1. Ba2ZnTeO6 (C2/m), (001) surface, from the bulk band edges: ML-HSE ionization energy 5.8 eV
2. Cu<sub>2</sub>P<sub>2</sub>S<sub>7</sub> (C2/m), (110) facet, from the bulk band edges: ML-HSE ionization energy 6.4 eV
3. SrBi2Nb2O9 (Cmc21), (110) surface, from the bulk band edges: ML-HSE ionization energy 7.4 eV
4. Ag<sub>3</sub>Ca<sub>3</sub>KNaP<sub>9</sub> (P2<sub>1</sub>/c), (110) facet, from the bulk band edges: ML-r²SCAN ionization energy 3.7 eV
5. Ga2Al4O9 (P-3c1), (0001) surface, from the bulk band edges: ML-r²SCAN ionization energy 6.7 eV
6. C<sub>10</sub>H<sub>6</sub>N<sub>2</sub>S<sub>3</sub> (P2<sub>1</sub>), (100) facet, from the bulk band edges: ML-HSE ionization energy 5.5 eV
7. ZnMnSnO4 (Imma), (031) surface, from the bulk band edges: ML-r2SCAN+U ionization energy 4.7 eV
8. NiO<sub>8</sub>P<sub>2</sub>Sn (P2<sub>1</sub>/m), (10-3) facet, from the bulk band edges: ML-r²SCAN ionization energy 8.2 eV
9. HfO3 (P21/m), (100) surface, from the bulk band edges: ML-HSE ionization energy 7.9 eV
10. As<sub>2</sub>Ni<sub>5</sub>O<sub>10</sub> (P-1), (001) facet, from the bulk band edges: ML-HSE ionization energy 7.0 eV
11. B<sub>2</sub>GaO<sub>6</sub>Y (C2), (001) facet, from the bulk band edges: ML-r²SCAN ionization energy 6.6 eV
12. La2ScCrTe6 (P21/c), (10-1) surface, from the bulk band edges: ML-r²SCAN ionization energy 4.8 eV
13. BaPdSe<sub>2</sub> (Cmcm), (110) facet, from the bulk band edges: ML-r2SCAN+rVV10 ionization energy 3.6 eV
14. Cd<sub>2</sub>F<sub>7</sub>Rb<sub>3</sub> (I4/mmm), (112) facet, from the bulk band edges: ML-r2SCAN+U ionization energy 6.3 eV
15. GeSc<sub>2</sub>Se<sub>4</sub> (Pnma), (102) facet, from the bulk band edges: ML-HSE ionization energy 5.7 eV
16. Ag2FeGeS4 (I-4), (102) surface, from the bulk band edges: ML-HSE ionization energy 6.5 eV
17. Tm2SiO5 (P-1), (010) surface, from the bulk band edges: ML-r²SCAN (remark: 4f levels left out) ionization energy 7.1 eV
18. O<sub>4</sub>V<sub>2</sub>Zr (Fd-3m), (331) facet, from the bulk band edges: ML-HSE ionization energy 3.8 eV
19. AsGaSeSi (C2/m), (001) facet, from the bulk band edges: ML-r2SCAN+rVV10 ionization energy 5.1 eV
20. Ge(SO3)2 (P21/c), (011) surface, from the bulk band edges: ML-r²SCAN ionization energy 8.7 eV
21. As<sub>2</sub>O<sub>8</sub>Sr<sub>3</sub> (R-3m), (01-12) facet, from the bulk band edges: ML-r2SCAN+U ionization energy 6.8 eV
22. AgNa<sub>2</sub>PSe<sub>4</sub> (I-4), (101) facet, from the bulk band edges: ML-HSE ionization energy 5.0 eV
23. Br<sub>4</sub>NaNbO (C2), (20-1) facet, from the bulk band edges: ML-HSE ionization energy 7.8 eV
24. AgBiO<sub>2</sub> (R-3m), (01-15) facet, from the bulk band edges: ML-r²SCAN ionization energy 4.7 eV
25. BiFSe<sub>2</sub>Sr (P4/nmm), (112) facet, from the bulk band edges: ML-r2SCAN+rVV10 ionization energy 4.9 eV
26. F<sub>6</sub>NaOs (Fm-3m), (100) facet, from the bulk band edges: ML-HSE ionization energy 9.3 eV
27. ordered CsTe<sub>0.5</sub>Se<sub>0.75</sub>S<sub>0.75</sub> (C2), (10-2) facet, from the bulk band edges: ML-HSE ionization energy 4.7 eV
28. BaHfWO6 (P212121), (101) surface, from the bulk band edges: ML-HSE ionization energy 7.5 eV
29. Np<sub>2</sub>O<sub>7</sub>Sn<sub>2</sub> (C2/m), (40-1) facet, from the bulk band edges: ML-HSE ionization energy 5.7 eV
30. CaCN2 (R-3c), (11-20) surface, from the bulk band edges: ML-HSE ionization energy 5.4 eV
31. Ba<sub>2</sub>Mg<sub>3</sub>O<sub>5</sub> (Immm), (100) facet, from the bulk band edges: ML-r²SCAN ionization energy 4.0 eV
32. K<sub>2</sub>P<sub>3</sub> (Fmmm), (110) facet, from the bulk band edges: ML-HSE ionization energy 3.2 eV